Properties predicted by machine learning for real and hypothetical materials (not first-principles results):

PbTi₀.₂₅Hf₀.₇₅O₃/KTaO₃, pseudomorphic on CaZrO₃(001) by an ML model of a dielectric-dependent hybrid + SOC (remark: this method failed a lab check) => conduction band offset ΔEc (positive if lower in PbHf₀.₇₅Ti₀.₂₅O₃) -0.3 eV
β-Al₁.₅In₀.₂₅Ga₀.₂₅O₃/β-Al₀.₂₅In₀.₂₅Ga₁.₅O₃, pseudomorphic on β-Al₀.₅Ga₁.₅O₃(001) by an ML model of a dielectric-dependent hybrid + SOC (remark: this method failed a lab check) => conduction band offset ΔEc (positive if lower in β-Al₁.₅In₀.₂₅Ga₀.₂₅O₃) -0.9 eV
SrTiO3/SrHf0.5Ge0.5O3 on BiInO3(001) by an ML model of a dielectric-dependent hybrid + SOC (remark: this method failed a lab check) => conduction band offset ΔEc (positive if lower in SrTiO₃) 2.6 eV
Ag₀.₅K₀.₅NbO₃/AgNbO₃, pseudomorphic on KTa₀.₇₅Nb₀.₂₅O₃(001) by an ML model of a dielectric-dependent hybrid + SOC (remark: this method failed a lab check) => conduction band offset ΔEc (positive if lower in K₀.₅Ag₀.₅NbO₃) 0.0 eV